A fitted model's guesses for known or invented materials (not simulated directly).

Calculations on SnHf$_{12}$Sb$_7$TeC$_8$ (No. 160) with ML-r2SCAN yield an intensity reflection coefficient at 650 nm of 48.5 %.

Calculations on Au$_2$CuFe$_{15}$Ca$_{18}$ (No. 71) with ML-r2SCAN yield an intensity reflection coefficient at 650 nm of 53.7 %.

With ML-r2SCAN, we obtain for Cu$_4$Al$_2$ZrY$_3$B$_{12}$ (No. 123) an intensity reflection coefficient at 650 nm of 49.2 %.

Calculations on RuLa$_2$Si$_2$ (No. 12) with ML-r2SCAN yield an intensity reflection coefficient at 650 nm of 47.7 %.

Calculations on YMg4B4 (P42/n) with ML-r2SCAN yield an intensity reflection coefficient at 650 nm of 56.6 %.

Calculations on NiCo$_4$ (No. 71) with ML-r2SCAN yield an intensity reflection coefficient at 650 nm of 65.3 %.

Calculations on Sr2Hf9Mg10Pt6Au4 (Pm) with ML-r2SCAN yield an intensity reflection coefficient at 650 nm of 55.3 %.

Calculations on Au$_4$RhSi$_5$ (No. 115) with ML-r2SCAN yield an intensity reflection coefficient at 650 nm of 53.1 %.

With ML-r2SCAN, we obtain for Ca5La15Mg4Cu16 (C2) an intensity reflection coefficient at 650 nm of 64.8 %.

Calculations on Co$_2$HfBP (No. 107) with ML-r2SCAN yield an intensity reflection coefficient at 650 nm of 51.5 %.

Calculations on AgSb$_3$ (No. 166) with ML-r²SCAN+rVV10 yield an intensity reflection coefficient at 650 nm of 82.7 %.

With ML-r2SCAN, we obtain for SiRuCa$_2$ (No. 123) an intensity reflection coefficient at 650 nm of 50.0 %.